Estimates, from a fitted model

# ML-estimated formation enthalpy [eV/atom]; ML-estimated microhardness [GPa]
Al-Ni compound Al7Ni3 = -0.46 8.2
Y-Sn compound Y14Sn19 = -0.77 2.83
Ba2PHO5 = -2.86 3.99
Y0.4Au1.6O3 = -0.92 7.1
RbEuF4 (rubidium europium fluoride) = -3.79 2.34
SbMo3 = -0.05 8.0
Bi3NbO7 (bismuth niobium oxide) = -1.79 3.88
Cu3Bi = 0.06 3.25